# Machine-learning estimates (not calculations)

[ML-DFT (r2SCAN)] Ge2 Mg3 O18 Pm3 Si1 Sm3 (P21/c), neutral O vacancy, at the O-rich extreme: defect formation enthalpy ΔHf = 4.40 eV
[ML-DFT (r2SCAN)] Sc-Mn-Ir compound Sc2MnIr3 (R-3m), neutral Ir vacancy, at the Ir-rich extreme: defect formation enthalpy ΔHf = 2.61 eV
[ML-DFT (r2SCAN)] SrHf2N3 (P-3m1), neutral N vacancy, N-rich: defect formation enthalpy ΔHf = 3.99 eV
[ML-r²SCAN+rVV10] Bi5Ru2O12 (C2/m), neutral O vacancy, O-rich: defect formation enthalpy ΔHf = 2.15 eV
[ML-DFT (r2SCAN)] calcium actinium oxide CaAc2O4 (P63), neutral Ca vacancy, at the Ca-rich extreme: defect formation enthalpy ΔHf = 8.03 eV
[ML-DFT (r2SCAN)] Sc-Au-In compound Sc3Au4In (P4/mmm), neutral Sc vacancy, at the Sc-rich extreme: defect formation enthalpy ΔHf = 2.01 eV
[ML-DFT (r2SCAN)] Mg3 Sb1 (I4/mmm), neutral Sb vacancy, at the Sb-rich extreme: defect formation enthalpy ΔHf = 2.19 eV
[ML-r²SCAN+rVV10] CsTlSnSe3 (C2/m), neutral Sn vacancy, Sn-rich: defect formation enthalpy ΔHf = 2.50 eV
[ML-DFT (r2SCAN)] Ba3SnTeS3 (C2/c), neutral Te vacancy, Te-rich: defect formation enthalpy ΔHf = 3.42 eV
[ML-DFT (r2SCAN)] Ho2 Sb1 Se1 (P63/mmc), neutral Sb vacancy, at the Sb-rich extreme: defect formation enthalpy ΔHf = 3.93 eV
[ML-DFT (r2SCAN)] gallium iron oxide Ga7FeO12 (P-1), neutral Ga vacancy, at the Ga-rich extreme: defect formation enthalpy ΔHf = 8.38 eV
[ML-DFT (r2SCAN)] O7 Si2 Y2 (Fd-3m), neutral Y vacancy, at the Y-rich extreme: defect formation enthalpy ΔHf = 13.55 eV
[ML-DFT (r2SCAN)] Sr4Cu3Ga (Pmm2), neutral Ga vacancy, Ga-rich: defect formation enthalpy ΔHf = 1.03 eV
[ML-DFT (r2SCAN)] La-Rh-Sn compound LaRhSn3 (P63/mmc), neutral Sn vacancy, at the Sn-rich extreme: defect formation enthalpy ΔHf = 0.93 eV
[ML-DFT (r2SCAN)] hafnium niobium nitride Hf3NbN4 (Pm-3m), neutral Nb vacancy, at the Nb-rich extreme: defect formation enthalpy ΔHf = 0.34 eV
[ML-DFT (r2SCAN)] hafnium zirconium nitride Hf2Zr2N3 (C2/m), neutral Hf vacancy, at the Hf-rich extreme: defect formation enthalpy ΔHf = 3.26 eV
[ML-DFT (r2SCAN)] cerium bismuth nitride Ce3Bi2N6 (I4/mmm), neutral N vacancy, at the N-rich extreme: defect formation enthalpy ΔHf = -0.10 eV
[ML-DFT (r2SCAN)] Sc-Zn-Ga compound ScZnGa5 (P4/mmm), neutral Zn vacancy, at the Zn-rich extreme: defect formation enthalpy ΔHf = -0.10 eV
[ML-r²SCAN+D4] K2BeSiS4 (P2/c), neutral S vacancy, S-rich: defect formation enthalpy ΔHf = 2.97 eV
[ML-DFT (r2SCAN)] cesium bismuth oxide Cs6Bi4O9 (P-1), neutral O vacancy, at the O-rich extreme: defect formation enthalpy ΔHf = 2.77 eV
[ML-DFT (r2SCAN)] Nb7Rh6 (P-3c1), neutral Rh vacancy, Rh-rich: defect formation enthalpy ΔHf = 2.88 eV
[ML-DFT (r2SCAN)] lead magnesium oxide PbMg39O40 (Fmmm), neutral O vacancy, at the O-rich extreme: defect formation enthalpy ΔHf = 5.92 eV
[ML-DFT (r2SCAN)] Y-Ta-Ru-Sn compound YTaRu4Sn2 (R-3m), neutral Y vacancy, at the Y-rich extreme: defect formation enthalpy ΔHf = 2.77 eV
[ML-DFT (r2SCAN)] strontium iridium oxide Sr3IrO6 (R-3), neutral O vacancy, at the O-rich extreme: defect formation enthalpy ΔHf = 3.40 eV